Surrogate-model predictions for known or invented materials (not simulated directly)

crystal & theory & remark & separation work [J m-2] \\
\hline
zircon-type TaBO$_4$(100)/orthorhombic PdP$_2$O$_6$(010) & ML-r2SCAN+rVV10 & this method failed a lab check & 0.67 \\